Machine-learning estimates, not calculations

1. corundum (alumina), complex formed by a substitutional Ta impurity at the Al site and a substitutional Ti impurity at the Al site: estimated HSE06 (remark: shallow levels aren't counted) E(+3/+2) - E_VBM 3.1 eV
2. 2H-MoS2 in P63/mmc, N on S's site next to a vacancy of Mo: ML-HSE06 (remark: shallow levels aren't counted) E(-1/-2) - E_VBM 0.9 eV
3. monoclinic hafnium oxide in #14, complex formed by a vacant O site and a native Hf interstitial: estimated HSE06 pairing energy for (Va_O-Hf_i)[+4] formed from Va_O[+1] + Hf_i[+3] (> 0 is attractive) 0.55 eV
4. 4H-silicon carbide in #186, complex formed by a substitutional Bi impurity at the Si site and the K interstitial: ML-HSE06 (remark: shallow levels aren't counted) E(+2/0) - E_VBM 1.89 eV
5. wurtzite GaN in P63mc, P on N's site next to Re on Ga's site: estimated HSE06 (remark: shallow levels aren't counted) acceptor ionization energy (0/-1) 2.99 eV
6. wurtzite ZnO in P63mc, Cu on Zn's site next to Nb on Zn's site: surrogate HSE06 (remark: shallow levels aren't counted) E(+3/+2) - E_VBM 1.24 eV
7. hexagonal La2O3 in P-3m1, Mg on La's site next to interstitial C: ML-predicted HSE06 (remark: shallow levels aren't counted) E(+1/-1) - E_VBM 3.33 eV
8. hexagonal boron nitride, complex formed by a substitutional Li impurity at the B site and antisite N on the B sublattice: ML-predicted HSE06 pairing energy for (Li_B-N_B)[-1] formed from Li_B[-1] + N_B[0] (> 0 is attractive) 2.7 eV
9. germanium-I, complex formed by substitutional Se and substitutional Sn: ML-estimated HSE06 pairing energy for (Se_Ge-Sn_Ge)[+2] formed from Se_Ge[+2] + Sn_Ge[0] (> 0 is attractive) 0.19 eV
10. diamond cubic silicon, complex formed by substitutional Te and the Mn interstitial: estimated HSE06 (remark: shallow levels aren't counted) E(+1/0) - E_VBM 1.13 eV
11. 2H-tungsten diselenide in #194, complex formed by a substitutional In impurity at the W site and a substitutional Mo impurity at the W site: ML-estimated HSE06 pairing energy for E_F at the VBM (> 0 is attractive) -0.03 eV
12. tetragonal strontium titanate, interstitial As (As_i) diffusion, 5+ charge state: estimated r²SCAN migration barrier 1.86 eV
13. α-quartz silica in #154, complex formed by a substitutional Be impurity at the Si site and a substitutional Ge impurity at the Si site: ML-HSE06 pairing energy for neutral pair from neutral constituents (> 0 is attractive) 0.27 eV
14. β-Ga2O3 in C2/m, P on O's site next to interstitial Li: ML-estimated HSE06 pairing energy for (P_O-Li_i)[+6] formed from P_O[+5] + Li_i[+1] (> 0 is attractive) -1.44 eV
15. wurtzite aluminum nitride, complex formed by a substitutional Fe impurity at the Al site and a substitutional Hf impurity at the Al site: ML-HSE06 (remark: shallow levels aren't counted) E(+1/0) - E_VBM 2.62 eV
16. HfZrO4 (HZO) in #7, complex formed by a substitutional B impurity at the Hf site and the Mn interstitial, an ordered alloy: surrogate HSE06 pairing energy for E_F at midgap (> 0 is attractive) 2.33 eV